ML-HSE predicts that F on O's site in La2O2(SO4) (C2/c) (remark: further charges may be stable) has an ε(1+/0) − Ev of 6.08 eV.
ML-HSE gives a Srᵢ center in Mg₂SrAs₂ (P3̄m1) (remark: further charges may be stable) an ε(1+/0) − Ev of 1.94 eV.
ML-DD-RSH-CAM gives interstitial Pt in Ag2Pt(IO3)6 (P3) (remark: further charges may be stable) an ε(1+/0) − Ev of 3.10 eV.
ML-PBE0 predicts that F vacancy in ZnF2 (Fm-3m) (remark: further charges may be stable) has an ε(1+/0) − Ev of 6.60 eV.
ML-r²SCAN+rVV10 with HSE06 band edges gives Ca vacancy in CaIn2Se4 (R-3m) (remark: further charges may be stable) an ε(1+/0) − Ev of 0.35 eV.
ML-r²SCAN+rVV10 with HSE06 band edges predicts that a Zr_Sc center in Sc₂BaTe₄ (Pnma) (remark: further charges may be stable) has an ε(1+/0) − Ev of 0.87 eV.
ML-HSE predicts that a Sr_Mo center in Mo₃SrBa₂O₁₂ (C2/c) (remark: further charges may be stable) has an ε(1+/0) − Ev of 2.26 eV.
ML-HSE predicts that a Hᵢ center in TiMgO₃ (R3c) (remark: further charges may be stable) has an ε(1+/0) − Ev of 4.23 eV.
ML-HSE predicts that a C_N center in Ca₄SiN₄ (P2₁/c) (remark: further charges may be stable) has an ε(1+/0) − Ev of 0.63 eV.
ML-DD-RSH-CAM gives a V_O center in Ag₂S₂O₇ (P1̄) (remark: further charges may be stable) an ε(1+/0) − Ev of 1.84 eV.
ML-HSE predicts that Mg on Cu's site in SrCuScSe2S (Cmcm) (remark: further charges may be stable) has an ε(1+/0) − Ev of 1.59 eV.
ML-r²SCAN with HSE06 band edges gives Al on Be's site in Be2Ge2AsP3 (C2) (remark: further charges may be stable) an ε(1+/0) − Ev of 1.44 eV.